Surrogate-model predictions

Q: What does ML-predicted HSE06 give for Mo on Hf's site next to interstitial Ni in monoclinic HfO2 (space group P21/c) (remark: shallow levels aren't counted)?
A: The E_C − ε(+1/0) is 2.39 eV.

Q: What does ML-predicted HSE06 give for the interstitial Cl atom carrying total charge +3 in SiC (3C)?
A: The migration enthalpy is 2.69 eV.